Machine-learning estimates for real and hypothetical materials.

Q: What does ML-hybrid DFT (HSE06) give for an interstitial hydrogen atom (Hᵢ) in tetragonal Ag5 Cs1 Te3 (P4₂/mnm) (remark: further charges may be stable)?
A: The charge-state transition level (+/0) referenced to the VBM is 0.50 eV.

Task: estimate the ML-DFT (r2SCAN) result for HfCa3 (R-3m) (remark: without LO-TO splitting).
Answer: highest Γ-point phonon frequency 188 cm-1

Q: What does ML-hybrid DFT (HSE06) give for trigonal F6 In1 K1 Ni1 (P3̄1c)?
A: The electronic dielectric constant is 2.00.

Q: What does ML-DFT (r2SCAN) give for FrHS2O7 (P-1)?
A: The predicted band gap E_g is 6.20 eV.

Task: estimate the ML-DFT (r2SCAN) result for monoclinic Cu1 La1 Mg2 (Cm).
Answer: enthalpy of formation -0.13 eV/atom

Task: estimate the ML-r2SCAN+rVV10 result for a-Si₀.₄₄B₀.₄Y₀.₁₆O₀.₇₉N₀.₆₂ (remark: a learned potential made the glass).
Answer: elastic modulus (E) 106 GPa

Q: What does ML-DFT (r2SCAN) give for Fr and La on each other's sites in Fr2La (P-3m1) (charge: 0)?
A: The formation energy of a pair of neighbouring anti-site defects is 0.36 eV.

Q: What does ML-r2SCAN+rVV10 give for a-Si₀.₈₃N₀.₁₁H₀.₀₆ (density 2.791 g/cm³) (remark: a learned potential made the glass)?
A: The elastic modulus (E) is 154 GPa.

Q: What does ML-DFT (r2SCAN) give for the (010) surface of LaNbO4 (C2/c)?
A: The surface energy σ is 0.70 J m-2.

Q: What does ML-r2SCAN+rVV10 give for triclinic Gd1 La1 Se4 Tl2 (P1̄)?
A: The m_e* is 1.46 mₑ.

Task: estimate the ML-DFT (r2SCAN) result for Ac8Cu2Bi (C2/m).
Answer: enthalpy of formation -0.22 eV/atom

Task: estimate the ML-DFT (r2SCAN) result for Co₂₉Zr₂₅Fe₂₄B₂₂ metallic glass (remark: a learned potential made the glass).
Answer: mass density 7.28 g/cm³

Q: What does ML-HSE06 + SOC give for Hg0.5Cd0.5S/Al0.5Ga0.5As0.4375Sb0.5625 on InP(001) (remark: this method failed a lab check)?
A: The CBO (Al₀.₅Ga₀.₅As₀.₄₃₇₅Sb₀.₅₆₂₅ relative to Hg₀.₅Cd₀.₅S) is 1.39 eV.

Q: What does ML-r2SCAN+rVV10 with HSE06 band edges give for an indium interstitial (Inᵢ) in orthorhombic Cu1 In3 Se5 (Fdd2) (Δμ at the growth limit of lowest defect ΔH_f) (remark: further charges may be stable)?
A: The defect formation energy E^f for a mid-gap Fermi level is 1.12 eV.

Q: What does ML-DFT (r2SCAN) give for monoclinic Ga4 H1 S6 Se2 Tl1 (Cm)?
A: The predicted band gap E_g is 2.08 eV.

Q: What does ML-hybrid DFT (HSE06) give for a-Si₀.₆₁La₀.₂₇Sc₀.₁₂O₁.₁N₀.₄₇ (remark: a learned potential made the glass)?
A: The predicted energy gap including band tails is 4.38 eV.